Estimates for ideal, clean interfaces

surrogate r²SCAN+rVV10 run on P6/mmm YCo5(11-21) on Pm-3m ErMg(111) finished: W_sep = 3.32 J/m2
surrogate r²SCAN+rVV10 run on L12 VRh3(110)/cubic Ag2O(110) stack (remark: this method failed a lab check: work of separation) finished: W_sep = 4.11 J/m2
surrogate r²SCAN+rVV10 run on tetragonal MoSi2(001)/tetragonal CuAu(001) stack finished: W_sep = 3.68 J/m2
surrogate r²SCAN+rVV10 run on rhombohedral Sb(0001)/hexagonal Zr3Al3C5(0001) stack finished: W_sep = 1.27 J/m2
surrogate r²SCAN+rVV10 run on cubic TiN(100)/L12 ThRh3(100) stack finished: W_sep = 3.95 J/m2
surrogate r²SCAN+rVV10 run on trigonal Sb2Te(0001)/orthorhombic ZnSiN2(010) stack (remark: this method failed a lab check: work of separation) finished: W_sep = 0.61 J/m2
surrogate r²SCAN+rVV10 run on tetragonal Ir3Si(110)/rhombohedral Bi(0001) stack finished: W_sep = 2.48 J/m2
surrogate r²SCAN+rVV10 run on P-6m2 WC(10-10) on P42/nmc HfO2(001) (remark: this method failed a lab check: work of separation) finished: W_sep = 1.11 J/m2